Compound & Theory & Unrelaxed work of separation [J/m²] \\
\hline
monolayer α-In2Se3 (octahedral In down) on In(001) & ML-r2SCAN+rVV10 & 0.5 \\
ML Bi$_{2}$Te$_{3}$ contacted by Td-MoTe$_{2}$ & ML-r2SCAN+rVV10 & 0.3 \\
monolayer WSe2 on IrO2(110) & ML-r2SCAN+rVV10 & 0.5 \\
ML PdS$_{2}$ contacted by Sc (0001) & ML-r2SCAN+rVV10 & 6.8 \\
monolayer WSi2N4 on TiSe2 & ML-r2SCAN+rVV10 & 0.3 \\
ML ZrSe$_{2}$ contacted by TiN (110) & ML-r2SCAN+rVV10 & 1.5 \\
ML MoSSe (Se side down) contacted by NbN (100) & ML-r2SCAN+rVV10 & 0.9 \\
ML ZrSe$_{2}$ contacted by HfSiS & ML-r2SCAN+rVV10 & 0.3 \\
ML WSSe (Se side down) contacted by Rh (110) & ML-r2SCAN+rVV10 & 1.4 \\
ML α-In$_{2}$Se$_{3}$ (tetrahedral In down) contacted by Ga (010) & ML-r2SCAN+rVV10 & 0.5 \\
ML BiOI contacted by Rh (110) & ML-r2SCAN+rVV10 & 1.1 \\
ML MoSi$_{2}$N$_{4}$ contacted by Os (0001) & ML-r2SCAN+rVV10 & 0.4 \\